ML estimates (not simulated directly).

Compound  Symmetry  Functional  Remark  Result
Zr$_2$Fe$_2$GeSi  No. 31  ML-DFT-r2SCAN  -  estimated bandgap energy 0.00 eV
RbGaGe (111) surface  No. 115  ML-DFT-PBEsol  -  surface energy γ 0.35 J/m2
LaRh$_2$ (100) (Fd$\bar{3}$m) covered by LaLuO$_3$ (100) (Pnma)  -  ML-r²SCAN+rVV10  this method failed a lab check  ideal work of separation (W$_{sep}$) 2.00 J/m2
Mg3Ni2Al  Fd-3m  ML-DFT-r2SCAN  -  estimated bandgap energy 0.00 eV